Machine-learning estimates, not calculations

* hafnium zirconate (Pc, #7), nearest-neighbor V_Hf–La_Hf pair, atomically ordered alloy: ML-predicted HSE06 hybrid DFT (remark: shallow levels aren't counted) trap level E_t − E_v (2-/3-) 1.91 eV
* tetragonal zirconium(IV) oxide, interstitial Mo diffusion, neutral charge state: ML-estimated HSE06 hybrid DFT migration barrier 2 eV
* zincblende gallium monoarsenide (F-43m, #216), nearest-neighbor Te_As–P_Ga pair: ML-HSE06 hybrid DFT association energy (energy released on pairing) for P_Ga[2+] + Te_As[+] ⇌ (P_Ga-Te_As)[3+] -0.96 eV
* calcium difluoride (Fm-3m, #225), nearest-neighbor Be_i–N_F pair: ML-estimated HSE06 hybrid DFT (remark: shallow levels aren't counted) trap level E_t − E_v (4+/3+) 1.45 eV
* C-type yttrium sesquioxide, nearest-neighbor Y_O–In_Y pair: estimated HSE06 hybrid DFT (remark: shallow levels aren't counted) trap level E_t − E_v (0/-) 4.09 eV
* zincblende gallium monophosphide, nearest-neighbor F_i–Al_Ga pair: estimated HSE06 hybrid DFT association energy (energy released on pairing) for Al_Ga[0] + F_i[+] ⇌ (Al_Ga-F_i)[+] 0.29 eV
* monoclinic hafnium(IV) oxide, nearest-neighbor N_i–Ba_Hf pair: ML-estimated HSE06 hybrid DFT (remark: shallow levels aren't counted) trap level E_t − E_v (3-/5-) 4.17 eV
* diamond cubic Si (Fd-3m), Ag on Si's site next to Al on Si's site: ML-HSE06 hybrid DFT (remark: shallow levels aren't counted) trap level E_t − E_v (+/0) 0.11 eV
* alpha-aluminum(III) oxide, nearest-neighbor Zr_Al–Re_Al pair: estimated HSE06 hybrid DFT association energy (energy released on pairing) for Fermi energy at the conduction band edge 1.33 eV
* wurtzite AlN (P63mc), Fe on Al's site next to P on N's site: ML-predicted HSE06 hybrid DFT association energy (energy released on pairing) for Fe_Al[+] + P_N[3+] ⇌ (Fe_Al-P_N)[4+] 0.95 eV
* indium gallium zinc oxide (P2/m, #10), nearest-neighbor Co_i–Sc_Ga pair, atomically ordered alloy: surrogate HSE06 hybrid DFT association energy (energy released on pairing) for Fermi energy at mid-gap 0.13 eV
* wurtzite beryllium monoxide (P6_3mc, #186), nearest-neighbor Hf_Be–F_O pair: ML-HSE06 hybrid DFT (remark: shallow levels aren't counted) trap level E_t − E_v (3-/5-) 9.49 eV
* zincblende zinc monoselenide, nearest-neighbor V_Se–In_Zn pair: estimated HSE06 hybrid DFT association energy (energy released on pairing) for neutral pair from neutral constituents 0.8 eV
* wurtzite zinc monoxide (P6_3mc, #186), nearest-neighbor Ti_Zn–Sn_Zn pair: surrogate HSE06 hybrid DFT (remark: shallow levels aren't counted) trap level E_t − E_v (4+/2+) 1.47 eV
* 2H-tungsten(IV) sulfide, nearest-neighbor Ag_W–Ag_W pair: surrogate HSE06 hybrid DFT association energy (energy released on pairing) for Ag_W[2-] + Ag_W[-] ⇌ (Ag_W-Ag_W)[3-] 0.12 eV
* diamond-cubic germanium, vanadium at a substitutional site adjacent to In at a substitutional site: surrogate HSE06 hybrid DFT association energy (energy released on pairing) for neutral pair from neutral constituents 1.4 eV